A fitted model's guesses for real and hypothetical materials (not simulated directly):

Compound & Space group & Theory & Electron effective mass [m_0] \\
\hline
C10H14Mn2I2N4Se2 & P21/c & ML-r²SCAN+rVV10 & 10 \\
Ba3As2S8 & R-3m & ML-r²SCAN+rVV10 & 0.4 \\
C8H8Mn2N6O7S & Cc & ML-r²SCAN+rVV10 & 13 \\
Y2PrCs3Te6 & C2/m & ML-r²SCAN+rVV10 & 0.5 \\
CsKCO3 & C2/c & ML-r²SCAN & 0.6 \\
AmAgHgPbF8 & P1 & ML-r²SCAN & 5 \\
ThCaRb2Se4 & P2/m & ML-r²SCAN+rVV10 & 0.7 \\
HoGaBr6 & P-1 & ML-r²SCAN+rVV10 & 1.0 \\
TbTlSe2 & R-3m & ML-r²SCAN & 0.8 \\
TiCdCs2F8 & Cmmm & ML-r²SCAN & 26 \\
Hf3Lu4O12 & P-1 & ML-r²SCAN & 1.5 \\
Ni2Mn5Ge3F20 & C2/m & ML-r²SCAN+U & 7 \\